Surrogate-model predictions

Formula, Theory, Remark, Work of separation [J/m2]
Nb3S4(10-10)/LaH2(110) interface, ML-predicted r2SCAN+rVV10, -, 1.56
ZrC(100)/monoclinic BiVO4(010) interface, ML-predicted r2SCAN+rVV10, this method failed a lab check: work of separation, 1.28
Be2C(111)/TlCl(110) interface, ML-predicted r2SCAN+rVV10, -, 0.48
NbP(103)/NbB(111) interface, ML-predicted r2SCAN+rVV10, -, 3.56
NdHg(111)/KLaTe2(0001) interface, ML-predicted r2SCAN+rVV10, this method failed a lab check: work of separation, 0.54
tetragonal MoO2(100)/NbB(010) interface, ML-predicted r2SCAN+rVV10, -, 3.18
Pd(111)/rhombohedral Ga2O3(01-12) interface, ML-predicted r2SCAN+rVV10, this method failed a lab check: work of separation, 1.77
Pd4Se(001)/Th(100) interface, ML-predicted r2SCAN+rVV10, -, 4.68